ML estimates (not first-principles results)

With ML-DFT-r2SCAN, we obtain for Ag1 Cd2 Ga1 Se4 (space group I-42m, tetragonal) an electronic contribution to the dielectric constant from r2SCAN of 7.13.

Calculations on LaNiRhAsP (space group P4/nmm) with ML-DFT-r2SCAN yield an unscreened plasma frequency of 3.25 eV.

Calculations on the Li–Re antisite pair in Br6 Li2 Re1 (space group C2/m, monoclinic) (charge: 0) with ML-r2SCAN+rVV10 yield an energy required to interchange two atoms on nearby lattice sites of 2.05 eV.

With ML-DFT-r2SCAN, we obtain for the (10-10) face of Ba2 Ni6 Sb1 (space group P-3m1, trigonal) a WF of 2.34 eV.

Calculations on the Ga (010)–olivine-type BeAl2O4 (101) interface with ML-r2SCAN+rVV10 (remark: this method failed a lab check) yield a separation work of 1.03 J/m^2.

With ML-DFT-r2SCAN, we obtain for Ba1 Ge2 Na2 Sr2 (space group R-3m, rhombohedral) an electron effective mass of 0.257 m_e.

Calculations on NbP3O9·3H2O (space group P-6) with ML-DFT-HSE06 yield an optical permittivity ε_opt of 2.58.

Calculations on Co1 Ge1 O6 Y2 (space group R-3, rhombohedral) with ML-DFT-r2SCAN yield an isotope-pure κph at room temperature, averaged over directions (BTE, r2SCAN) of 3.9 W/(m K).

With ML-DFT-r2SCAN, we obtain for the (10-2) face of Ca3 N5 W3 (space group P-1, triclinic) a WF of 2.56 eV.

With ML-DFT-r2SCAN, we obtain for silver phosphate (space group P-3m1, trigonal) a bulk modulus B0 of 82 GPa.

With ML-r2SCAN+rVV10, we obtain for As44S41Sb4Se11 glass (remark: a learned potential made the glass) a Young's modulus E of 16.1 GPa.

With ML-r2SCAN+rVV10, we obtain for Ga36Sb9Se55 glass (remark: a learned potential made the glass) a mass density (ρ) of 4.93 g/cm³.

With ML-r2SCAN+rVV10, we obtain for the Cu (100)–1L MoSe2 interface an ideal work of separation (unrelaxed) of 0.99 J/m^2.

With ML-DFT-HSE06, we obtain for Ga7 I1 Li3 (space group Fm-3m, cubic) an estimated band gap Eg of 0.00 eV.

Calculations on the YPt3/InP (100) interface with ML-r2SCAN with HSE06 band edges (remark: this method failed a lab check) yield an electron Schottky barrier of 0.30 eV.

With ML-DFT-r2SCAN, we obtain for Al1 Ni1 Pd1 Sc1 (space group F-43m, cubic) a shear modulus of 51 GPa.